Machine-learning estimates, not calculations

α-quartz GeO2 (P3121), interstitial Co as a nearest neighbour of an interstitial Cu atom
functional: surrogate HSE06
binding energy (positive if they attract) (Co_i(+2) + Cu_i(+2) → Co_i–Cu_i(+4)): -1.73 eV

monoclinic ZrO2 (P21/c), Ba on Zr's site next to Ca on Zr's site
functional: ML-HSE06
complex binding energy, Ba_Zr(0) + Ca_Zr(0) → Ba_Zr–Ca_Zr(0): 1.46 eV

β-Si3N4, B-on-Si substitution immediately neighbouring an interstitial Si atom
functional: ML-HSE06
neutral-state association energy: 4.75 eV

litharge-type SnO, interstitial In [+1]
functional: estimated HSE06
migration energy: 0.62 eV

zinc-blende AlAs, nearest-neighbor pair of a Si_Al substitution and a Ga_As substitution
functional: estimated HSE06
binding energy (positive if they attract) (Fermi level at the valence band's top): 0.14 eV

wurtzite GaN (P63mc), Sn_Ga-Zr_Ga complex
functional: ML-HSE06
remark: shallow levels aren't counted
ε(+1/0) referenced to the valence band edge: 3.16 eV

HfO2 (Pca21), nearest-neighbour pair of Sr substituting for Hf and substitutional Si on the O site
functional: ML-predicted HSE06
stabilization energy of the pair in Si_O(-1) + Sr_Hf(-2) → Si_O–Sr_Hf(-3): 0.02 eV

monoclinic Ga2O3, Fe_Ga-Si_Ga pair
functional: estimated HSE06
remark: shallow levels aren't counted
location of ε(+1/0) above the valence band edge: 3.34 eV

bixbyite In2O3 (Ia-3), C on In's site next to Y on In's site
functional: ML-predicted HSE06
remark: shallow levels aren't counted
location of ε(+2/+1) above the valence band edge: 0.52 eV

alpha-quartz SiO2 (P3221), single Na atom replacing Si with Mg on the Si sublattice as its nearest neighbour
functional: estimated HSE06
stabilization energy of the pair in Mg_Si(0) + Na_Si(-1) → Mg_Si–Na_Si(-1): 3.98 eV

hafnon, HfSiO4, Te substituting for O immediately neighbouring Ga occupying one Hf site
functional: ML-predicted HSE06
binding energy of the pair in charge state -1: 1.32 eV

wurtzite AlN (P63mc), vacancy of N next to interstitial vanadium (V, which isn't a vacancy)
functional: surrogate HSE06 hybrid DFT
E_b (Fermi level at the valence band maximum, positive means attraction): -2.72 eV